Estimates, from a fitted model

Columns: ML-estimated fundamental band gap [electron volts]; ML-estimated Debye temperature [kelvins]; ML-estimated thermal conductivity [W/(m K)]; ML-estimated bulk modulus [GPa]
SrS<sub>1.7</sub>Se<sub>0.3</sub> = 2.33 281 1.81 52
SbP = 0.82 253 9.2 42.0
Rb2EuNb2Se11 = 1.16 155 0.69 20.2
NaSn4As3O12 = 3.32 328 2.10 58
MgFeS<sub>3</sub>O<sub>8</sub> = 3.44 419 2.43 46.9
YFeS<sub>2</sub>Se = 0.86 265 2.06 56
orthorhombic Cs<sub>2</sub>Ge<sub>0.15</sub>Sb<sub>0.85</sub> (Pnma, no. 62) = 0.84 109 0.399 13.8
K<sub>2</sub>LaP<sub>1.95</sub>V<sub>0.05</sub>S<sub>7</sub> = 2.53 215 0.98 21.4
Sc<sub>2</sub>Fe<sub>2</sub>Ta<sub>2</sub>Pb<sub>4</sub>O<sub>15</sub> = 2.35 346 1.60 127
Bi<sub>2</sub>Se<sub>1.7</sub>Te<sub>1.3</sub> = 0.25 173 1.03 41.2
Ba<sub>2</sub>Cu<sub>2</sub>SiF<sub>12</sub> = 3.92 320 1.26 50
Cd<sub>0.99</sub>Cr<sub>0.01</sub>O = 2.41 342 7.0 149
rhombohedral NaYSe<sub>1.8</sub>O<sub>0.2</sub> (R-3m, no. 166) = 3.14 272 2.30 45.1
BaCu<sub>2</sub>Ge<sub>0.26</sub>Sn<sub>0.74</sub>Se<sub>4</sub> = 1.60 220 0.71 44.4
Ba<sub>4</sub>V<sub>2</sub>Se<sub>6</sub>O<sub>21</sub> = 2.89 277 1.28 42.0
monoclinic CdGaAgTe<sub>3</sub> (Cm, no. 8) = 1.18 167 0.88 40.7